Compound & Symmetry & Case & Theory & Formation energy E_f [eV] \\
\hline
La2MgZnFe2Rh2O12 & Pc & neutral O vacancy, O-rich & ML-DFT-r2SCAN & 2.48 \\
FeCr2Se4 & C2/m & neutral Se vacancy, Se-rich growth conditions & ML-DFT-r2SCAN & 2.86 \\
Ba2Mn3Sb2O2 & I4/mmm & neutral Ba vacancy, Ba-rich growth conditions & ML-DFT-r2SCAN & 3.65 \\
IrAsS & R3m & neutral Ir vacancy, Ir-rich growth conditions & ML-DFT-r2SCAN & 3.65 \\
LuInTeO6 & P-31c & neutral O vacancy, O-rich growth conditions & ML-DFT-r2SCAN & 3.25 \\
Y2NCl3 & C2/m & neutral Cl vacancy, Cl-rich & ML-DFT-r2SCAN & 4.49 \\
MgHg2ZnTe4 & I-42m & neutral Mg vacancy, Mg-rich & ML-r2SCAN+rVV10 & 3.29 \\
Y2Ge2Te5 & P-3m1 & neutral Y vacancy, Y-rich growth conditions & ML-r2SCAN+rVV10 & 5.56 \\
Na2Sr4N & I4_1/amd & neutral N vacancy, N-rich growth conditions & ML-DFT-r2SCAN & 2.14 \\
tungsten diselenide & P4_2/mnm & neutral Se vacancy, Se-rich growth conditions & ML-r2SCAN+U & 3.07 \\
La2Ir5Ge4 & Fmmm & neutral Ir vacancy, Ir-rich growth conditions & ML-DFT-r2SCAN & 0.89 \\
Tl4PbBr6 & R-3c & neutral Pb vacancy, Pb-rich & ML-r2SCAN+rVV10 & 3.92 \\
Y6AuIn5 & I4 & neutral Y vacancy, Y-rich growth conditions & ML-DFT-r2SCAN & 1.36 \\
calcium zirconate & R3c & neutral O vacancy, O-rich growth conditions & ML-DFT-r2SCAN & 7.15 \\
Li2RhGa & F-43m & neutral Ga vacancy, Ga-rich & ML-DFT-r2SCAN & 2.56 \\
BiSb3Te3 & R3m & neutral Te vacancy, Te-rich growth conditions & ML-r2SCAN+rVV10 & 1.59 \\